Learned estimates of DFT results for real and hypothetical materials:

- PtSi on CdS(000-1): ML-r²SCAN energy per unit interface area 0.86 J m⁻²
- In2AsP(001)/VCoSi interface: ML-r²SCAN energy per unit interface area 1.44 J m⁻²
- BAs(110)/Cr3Ge interface: ML-r²SCAN energy per unit interface area 1.99 J m⁻²
- Hf on Ge(001): ML-r²SCAN energy per unit interface area -0.94 J m⁻²
- GaN(10-10)/TiSi2 interface: ML-r²SCAN energy per unit interface area 1.19 J m⁻²
- Pt on Ga2AsP(001): ML-r²SCAN energy per unit interface area -0.87 J m⁻²
- CdZnTe2(110)/Zr2Ni interface: ML-r²SCAN energy per unit interface area 0.17 J m⁻²
- Si(110)/ScB2 interface: ML-r²SCAN energy per unit interface area 1.21 J m⁻²
- Ga2AsSb(001)/CaBi2 interface: ML-r²SCAN energy per unit interface area -0.18 J m⁻²
- c-BN(001)/VNi3 interface: ML-r²SCAN energy per unit interface area 3.70 J m⁻²
- 3C-SiC(001)/TiB2 interface: ML-r²SCAN energy per unit interface area 2.72 J m⁻²
- H-terminated diamond(111)/Gd3Si5 interface: ML-r²SCAN energy per unit interface area 0.22 J m⁻²